Neural-network predictions (not calculations)

Compound	Space group	Theory	Estimated band gap E_g [eV]
monoclinic C12H8N2O4Pd	P2_1/c	ML-HSE06	3.30
orthorhombic U(PO4)F2	Pmmn	ML-HSE06	3.84
tetragonal Ca2HfV2Bi2O14	I-4	ML-HSEsol	2.70
La8As5S3	R-3m	ML-HSE06	0.00